Surrogate-model predictions for materials that may not exist (not calculations)

With ML-r2SCAN, we obtain for C$_{11}$H$_{14}$OS (P$\bar{1}$, #2) an ε$_{inf}$ of 2.85.